Values estimated by a neural network (not simulated directly).

ML-r2SCAN+rVV10 run on amorphous Ca54Mg34W12 oxide (remark: a learned potential made the glass) finished: mass density = 3.73 g/cm^3
ML-r2SCAN with HSE06's shift run on amorphous Si80Zn10Al5Mg5 oxide (remark: a learned potential made the glass; this method failed a lab check) finished: predicted Tauc band gap = 5.79 eV
ML-DD-RSH-CAM run on GaAsO4 (P3_121), titanium-on-arsenic substitution (remark: further charges may be stable) finished: (+1/0) defect level above the top of the valence band = 2.39 eV
ML-r2SCAN meta-GGA run on barium vanadium oxide (Ba3V4O13) (C2/c) finished: elastic shear modulus = 16.2 GPa